Task: estimate the ML-r2SCAN result for CuPt6Sn (P4/mmm, #123).
Answer: SOC-corrected cohesive energy 4.93 eV atom⁻¹

Task: estimate the ML-r2SCAN+rVV10 result for TaW2Se6 (C2/m).
Answer: SOC-corrected cohesive energy 5.11 eV atom⁻¹

Q: What does ML-r2SCAN give for AuGaMn6 (P-6m2, #187)?
A: The ρ is 8.26 g/cm3.

Task: estimate the ML-r2SCAN+U result for CaCu2H2LiO12P3 (C2/c, #15) (T = 300 K).
Answer: κ-weighted median phonon relaxation time 3.91 ps